Estimates, from a fitted model

Columns: ML-estimated band gap energy [electronvolts]; ML-estimated highest phonon frequency [cm-1]
Al0.04In0.96P 1.46, 358
Zn3V2S8 1.59, 487
SrCsPS4 3.92, 578
CuLa2BaO5 2.16, 658
Tl4GeSe4 1.41, 246
In2Eu3As4 0.29, 199
CeErS2.94Se0.06 1.34, 319
Hf4H26Cl12S15 3.59, 2497
MnSbCeSe4 0.89, 230
TlAlSr2SiSe6 2.58, 497
La5Cu2.532Zn3.798S7O4 2.21, 517
In0.98Ga0.02AgTe2 1.00, 177
In2Te4O11 3.74, 789
NiS1.42Se0.58 0.31, 447
Ca2Ba3Si2N6 2.61, 907
La4Ge3Cl6O6 3.84, 575
FeIn2O4 (Fd-3m, cubic) 1.95, 645
MoS1.63Se0.37 1.84, 457
Bi0.05In0.95GaS3 2.66, 400
H2S0.95Pt0.05 3.60, 3147
Al0.9Fe0.1F3 5.66, 711
Zn0.85Ca2Cd0.15N2 1.66, 692
Zn0.13Cd0.87O 2.57, 424
CeTe3BiO12 2.93, 839
CdK2GeS4 3.26, 399
PdLi2BaSe4 1.09, 336
Rh2O0.15S2.85 0.76, 464
NdCa4In3O10 4.25, 663
Sr9Al4Fe6Br6O21 2.26, 786
LiF0.2Cl0.8 9.19, 274
Mg2Ge0.09Si0.91 0.80, 285
Mn2Zn3O7 1.85, 667